Au1 Ge1 In1 Se3 (Cmcm), temperature: 300
functional: ML-DFT-r2SCAN
lattice contribution to the thermal conductivity at 300 K (directional average, single isotope per element, r2SCAN + BTE): 0.9 W/(m K)

Cu4 Hf1 Te4 (I-42m), at 300 K
functional: ML-DFT-r2SCAN
isotopically pure lattice thermal conductivity: 3.1 W/(m K)

TaAsO4 (P-1), at 300 K
functional: ML-DFT-r2SCAN
isotopically pure lattice thermal conductivity: 2.8 W/(m K)

Ag1 F8 Na2 Ru1 (Cmmm), at 300 K
functional: ML-DFT-r2SCAN
isotopically pure lattice thermal conductivity: 1.3 W/(m K)

As2 Ba1 Mg2 O8 (R-3), at 300 K
functional: ML-DFT-r2SCAN
isotopically pure lattice thermal conductivity: 3 W/(m K)

In2AlAsSe3 (Cm)
functional: ML-r2SCAN+rVV10
lattice contribution to the thermal conductivity at 300 K (directional average, single isotope per element, r2SCAN + BTE): 5 W/(m K)

Ca2 Nb1 O6 Tl1 (P2_1/c), at 300 K
functional: ML-DFT-r2SCAN
isotopically pure lattice thermal conductivity: 2.5 W/(m K)

Cd2 Mg6 Te9 Zn1 (P4mm)
functional: ML-DFT-r2SCAN
lattice contribution to the thermal conductivity at 300 K (directional average, single isotope per element, r2SCAN + BTE): 5 W/(m K)

Ge2 O7 Tl2 (C2/m), at 300 K
functional: ML-DFT-r2SCAN
isotopically pure lattice thermal conductivity: 2.9 W/(m K)

CsTiO(NO3)3 (P21), at 300 K
functional: ML-DFT-r2SCAN
isotopically pure lattice thermal conductivity: 0.6 W/(m K)

Ba2 P4 Si1 Ti1 (I-42d), at 300 K
functional: ML-r2SCAN+rVV10
isotopically pure lattice thermal conductivity: 3.1 W/(m K)

As1 Cu2 Li4 O4 Sb1 Se3 (I-42m)
functional: ML-DFT-r2SCAN
lattice contribution to the thermal conductivity at 300 K (directional average, single isotope per element, r2SCAN + BTE): 1.8 W/(m K)

Ba2 In2 Mg1 Sb4 (Cc), at 300 K
functional: ML-r2SCAN+rVV10
isotopically pure lattice thermal conductivity: 0.8 W/(m K)

Cr1 La3 O6 S3 Te1 (P6_3/m), at 300 K
functional: ML-DFT-r2SCAN
isotopically pure lattice thermal conductivity: 2.6 W/(m K)

Ba1 Sc1 Se3 (C2/m), temperature: 300
functional: ML-DFT-r2SCAN
lattice contribution to the thermal conductivity at 300 K (directional average, single isotope per element, r2SCAN + BTE): 1.2 W/(m K)

CaIr4As3P9 (R3), temperature: 300
functional: ML-DFT-r2SCAN
lattice contribution to the thermal conductivity at 300 K (directional average, single isotope per element, r2SCAN + BTE): 10 W/(m K)